Values estimated by a neural network.

crystal  symmetry  case  method  remark  result
Tm2GeTe4  #7  -  ML-r2SCAN+rVV10  4f levels left out  predicted band gap 0.82 eV
glassy Ga0.22Ge0.2Te0.37S0.21  -  -  ML-r2SCAN+rVV10  a learned potential made the glass  Young's modulus 30.2 GPa
CaLa3Er3V9  C2/m  -  ML-r2SCAN+rVV10  without LO-TO splitting  highest zone-center phonon frequency 273 cm-1
CsCuS4  P212121  at 300 K  ML-r2SCAN+rVV10  -  isotopically pure lattice thermal conductivity 0.79 W/(m K)
K3Li9Ag3Bi3As2  #40  T = 300 K  ML-r2SCAN+rVV10  -  isotopically pure lattice thermal conductivity 0.94 W/(m K)
YRh4P2  #136  -  ML-r²SCAN  -  formation energy -1.01 eV/atom
FeAsO4  #7  -  ML-r²SCAN  -  mean linear thermal expansion at 300 K 11.1 ppm/K
VRh/AlN(000-1) Schottky contact  -  -  ML-r2SCAN with HSE06 band edges  this method failed a lab check  electron barrier 2.10 eV
MnRe2  #194  -  ML-optB86b-vdW  -  predicted band gap 0.00 eV
glassy SiBaOxNy (Si:Ba = 75:25, O:N = 88:12)  -  -  ML-r²SCAN  a learned potential made the glass  static dielectric constant 7.7
glassy Ga0.26Si0.14Se0.06S0.54  -  -  an ML model of a learned potential  -  density 2.83 g/cm³
ordered Li2Zr0.5Ti0.5N2  #164  (12-32) surface, from the bulk band edges  ML-HSE  -  ionization energy 3.61 eV